Predictions of a model fitted to DFT for materials that may not exist.

With ML-r2SCAN, we obtain for Mn7Ga4Mo4Ru [R3m] a wavelength of the dip in R(λ) of 502 nm. With ML-r2SCAN, we obtain for CrGe₂ [P4/mmm, no. 123] an unscreened Drude ħω_p of 2.94 eV. With ML-r2SCAN, we obtain for AuCu₃Zn₁₂ [P4/mmm, no. 123] an optical reflectivity R at 550 nm of 77.9 %. With ML-r2SCAN+rVV10, we obtain for Na2ThNiS4 [P2/m] an estimated minimum vertical gap between the valence and conduction bands of 1.33 eV. Calculations on CoZnSi₂O₆ [C2/c, no. 15] with ML-r2SCAN+U yield a magnetic polarization J of 0.003 T. With ML-r2SCAN+rVV10, we obtain for ReCuCl₄ [Ama2, no. 40] a spacing of the two lowest CBs of 0.05 eV. Calculations on Pt₈Pd₃Ir₂Cd₃ [Amm2, no. 38] with ML-r2SCAN yield an energy span of the magnon dispersion of 204 meV. With ML-r2SCAN+rVV10, we obtain for Mg2BeSe3 [Cc] a splitting of the top two valence bands of 0.009 eV.